Estimates, from a fitted model

For each compound: ML-estimated work function [electronvolts]; ML-estimated Debye temperature θ_D [K]; ML-estimated polycrystalline Young's modulus [gigapascals]; ML-estimated formation enthalpy [eV per atom]; ML-estimated point of fusion [kelvin]
Ba<sub>2</sub>TeO<sub>4</sub>, 3.82 237 56 -2.43 1542
Ta<sub>0.8924</sub>Ti<sub>0.0276</sub>As, 4.83 369 240 -0.60 2194
Dy<sub>0.7</sub>Y<sub>0.3</sub>, 3.15 189 59 -0.06 1568
MnSn (space group P6/mmm), 4.16 295 110 -0.09 1154
cubic Al<sub>0.1</sub>In<sub>0.9</sub> (space group Fm-3m), 4.01 125 21 -0.04 429
V<sub>3</sub>GeS<sub>2</sub>, 4.38 470 200 -0.80 1729
Al<sub>3</sub>Te<sub>4</sub>, 4.69 197 37 -0.66 1141
RhSi<sub>2</sub>, 4.83 391 130 -0.50 1582
NiBa, 2.29 152 31 -0.05 1007
Ru2C, 4.77 477 320 0.14 1956
FeNaP, 2.67 377 90 -0.54 1290
MnIBr, 4.72 144 23 -0.99 867
cubic Ti<sub>0.2</sub>Ni<sub>0.8</sub>O<sub>0.91</sub> (space group Fm-3m), 4.81 525 200 -1.64 1761
hexagonal NdB<sub>2</sub> (space group P6/mmm), 2.71 560 270 -0.60 2205
Nb<sub>7</sub>S<sub>8</sub>, 4.46 407 210 -1.13 1990
TlBi0.47Sb0.53Te2, 4.76 159 49 -0.24 885